Estimated by a model fitted to DFT

We ran ML-estimated r2SCAN+rVV10 on I4/mcm W5Si3(100) on Fm-3m CaSe(100) (remark: this method failed a lab check: work of separation) and found that its interfacial work of separation is 1.23 J m⁻².
When a film of Au(110) on hexagonal ZnS(10-10) is calculated with ML-estimated r2SCAN+rVV10 (remark: this method failed a lab check: work of separation), the interfacial work of separation is 1.02 J m⁻².